Approximate values: calculated results with some random noise added.

Approximate HSE06 | Cl on S's site next to Cl on S's site in 2H-WS2 (P63/mmc) (remark: Cl_S–Cl_S(+2) has its parts in two layers) | binding energy (positive if they attract) (Fermi level at mid-gap) | about -0.35 eV
Here the binding energy (positive if they attract) (Fermi level at the conduction band's bottom) for F on O's site next to interstitial H in monoclinic HfO2 (P21/c) is given by approximate HSE06 as 0.6 eV.
Checked the approximate HSE06 binding energy (positive if they attract) (Ca_La(0) + v_O(+2) → Ca_La–v_O(+2)) for the calcium–vacancy complex (Ca_La–Va_O) in rhombohedral lanthanum aluminate and got about 0.61 eV.
Here the binding energy (positive if they attract) (Fermi level at mid-gap) for the aluminum–aluminum complex (Al_Hf–Al_Zr) in monoclinic HZO (HfZrO4) (Pc, ordered alloy structure) is given by approximate HSE06 as 0.2 eV.
With approximate HSE06, the binding energy (positive if they attract) (Fermi level at the conduction band's bottom) for B on Si's site next to interstitial O in diamond cubic Si (Fd-3m) is about 0.30 eV.
Turning to the carbon–vacancy complex (C_N–Va_N) in orthorhombic disilicon dinitride oxide (Si2N2O) (Cmc21) (remark: C_N–v_N(+1) can rearrange into a lower defect; C_N–v_N can rearrange into a lower defect; v_N can rearrange into a lower defect), the approximate r²SCAN binding energy (positive if they attract) (C_N(0) + v_N(+1) → C_N–v_N(+1)) amounts to about 0.07 eV.
With approximate HSE06, the binding energy (positive if they attract) (Li_Zn(-1) + N_Se(-1) → Li_Zn–N_Se(-2)) for Li on Zn's site next to N on Se's site in zinc-blende ZnSe (F-43m) is -0.79 eV.
With approximate PBE0, the binding energy (positive if they attract) (Ge_Ga(+1) + O_i(-2) → Ge_Ga–O_i(-1)) for Ge on Ga's site next to interstitial O in beta-Ga2O3 (C2/m) is 1.3 eV.
In the case of the fluorine–hydrogen complex (F_O–H_i) in alpha-quartz germanium dioxide, the binding energy (positive if they attract) (Fermi level at mid-gap) from approximate HSE06 is about -0.5 eV.
Next is C on O's site next to C on O's site in HfZrO4 (Pc, an ordered alloy) (remark: the host may rearrange around C_O–C_O(+8); C_O–C_O(+8) may not be converged; the host may rearrange around C_O(+4); a level of C_O–C_O may be missing), where approximate r²SCAN puts the binding energy (positive if they attract) (C_O(+4) + C_O(+4) → C_O–C_O(+8)) at -0.4 eV.
Evaluating the binding energy (positive if they attract) (Fermi level at the conduction band's bottom) for the lanthanum–zirconium complex (La_Hf–Zr_Hf) in monoclinic hafnium oxide with approximate HSE06 gives about -0.42 eV.
The short answer is that the approximate PBE0 binding energy (positive if they attract) (F_O(0) + Y_Zr(-1) → F_O–Y_Zr(-1)) for the fluorine–yttrium complex (F_O–Y_Zr) in baddeleyite (zirconia) is 0.31 eV.
The approximate HSE06 number for the binding energy (positive if they attract) (v_O(+2) + v_Si(0) → v_O–v_Si(+2)) of the vacancy–vacancy complex (Va_O–Va_Si) in hafnon (hafnium silicate) (remark: v_O–v_Si(+2) can rearrange into a lower defect; the host may rearrange around v_O–v_Si(+2); v_O–v_Si can rearrange into a lower defect; v_Si(0) can rearrange into a lower defect; v_Si can rearrange into a lower defect) is about 3.4 eV.
The binding energy (positive if they attract) (Ti_Hf(+1) + Y_Zr(0) → Ti_Hf–Y_Zr(+1)) obtained with approximate HSE06 for Ti on Hf's site next to Y on Zr's site in HfZrO4 (Pc, an ordered alloy) (remark: the host may rearrange around Ti_Hf–Y_Zr(+1)) is 0.5 eV.
We consider the titanium–hydrogen complex (Ti_Mg–H_i) in rock-salt magnesium oxide, for which the approximate PBE0 binding energy (positive if they attract) (Ti_Mg(+1) + H_i(-1) → Ti_Mg–H_i(0)) is 1.69 eV.
In the approximate HSE06 description of the gold–phosphorus complex (Au_Si–P_Si) in silicon-I, the binding energy (positive if they attract) (Au_Si(0) + P_Si(+1) → Au_Si–P_Si(+1)) is 0.25 eV.
For the phosphorus–hydrogen complex (P_C–H_i) in cubic carbon (C) (Fd-3m), approximate r²SCAN gives the binding energy (positive if they attract) (P_C(+1) + H_i(0) → P_C–H_i(+1)) as about -0.2 eV.
